Approximate values: calculated results with some random noise added.

Approximate HSE06 puts the segregation energy (from the interior of Ge) for a substitutional Al impurity (Ge or Si site) at the Ge-on-Si(111) interface (1.95×10¹⁴ per cm²) at about 0.1 eV.
The approximate HSE06 (VASP, unrelaxed, k points: 2) result for the segregation energy from the bulk of the boron interstitial at site 1 (3 Ti and 5 Ge neighbours) in an amorphous Ti$_{0.50}$Ge$_{0.50}$ contact layer on germanium (sample 2) is -0.8 eV.
The lowest energy found relative to the nearest pair (charge -1, 3.73 Å apart) that approximate r²SCAN assigns to As on N's site next to Ca on Ga's site in wurtzite GaN (P63mc) (remark: As_N–Ca_Ga can rearrange into a lower defect) is about -0.8 eV.
Entry for the iron–vacancy pair moving on the indium sublattice in bixbyite In$_2$O$_3$ (q=-3, unpaired electrons: 5): approximate HSE06 top of the highest hop in which the guest moves = 1.8 eV.
The electron barrier that approximate r²SCAN with HSE06 band edges assigns to AlGaN$_2$(0001) with a Nb overlayer (remark: this method failed its lab check) is 2.11 eV.
For reference, the approximate HSE06 transition level below conduction band (+7/+5) for the fluorine–carbon complex (F$_{\mathrm{O}}$–C$_{\mathrm{O}}$) in baddeleyite (ZrO$_2$) (remark: C_O–F_O(+7) may not be converged) is 3.19 eV.
The table lists the approximate r²SCAN+rVV10 with HSE06 band edges conduction offset (film less substrate) for zinc-blende AlSb(110) on a monoclinic Al$_2$O$_3$(100) substrate as -2.26 eV.
For O as an interstitial at the interface of GaAs on Ge(001) (1.55×10¹⁴ per cm²) (remark: a nearly equal site gives another shift), the approximate r²SCAN segregation energy (from the interior of Ge) is about -0.1 eV.
What does approximate r²SCAN+rVV10 with HSE06 band edges give for the electron barrier of monolayer WSi2N4 on Ag(100) (remark: this method failed a lab check: a barrier's change between two contacts, against spectra)? about 1.0 eV.
Turning to the BN/WSi$_2$N$_4$ vdW heterojunction (remark: this method failed a lab check: barrier for holes), the approximate r²SCAN+rVV10 with HSE06 band edges hole barrier from the lower sheet into the upper amounts to 0.96 eV.
Property: hole barrier from the first layer into the second; system: the junction between β-Ga$_{0.75}$Al$_{1.25}$O$_3$ and β-AlGa$_{0.75}$In$_{0.25}$O$_3$ on a (010) β-Al$_{1.25}$In$_{0.25}$Ga$_{0.5}$O$_3$ substrate (remark: this method failed a lab check: barrier for holes); approximate dielectric-dependent hybrid+SOC value: about -0.2 eV.
Next is the TiNBr/MoSe$_2$ vdW heterojunction (remark: unreliable, as it has next to no gap; this method failed a lab check: barrier for holes), where approximate r²SCAN+rVV10 with HSE06 band edges puts the hole barrier from the lower sheet into the upper at about 1.05 eV.
The segregation energy per defect for a Σ5(310) GB in Cu with Si substituted at the compressed site, according to approximate r²SCAN, is about -0.3 eV.
Using approximate r²SCAN (VASP, relaxed, k points: 4), we find that the segregation energy from the bulk for the arsenic dopant replacing germanium at site 3 of atomic plane 3 (coordinated by 1 Ge and 3 Si) at the interface between Si$_{0.5}$Ge$_{0.5}$ and amorphous Ti$_{0.50}$(Si,Ge)0.50, sample 11 is about -0.8 eV.
Using approximate r²SCAN with HSE06 band edges, we find that the hole barrier for InGaAs$_2$(110) with a Pd$_3$Sn overlayer (remark: this method failed its lab check) is about 1.02 eV.
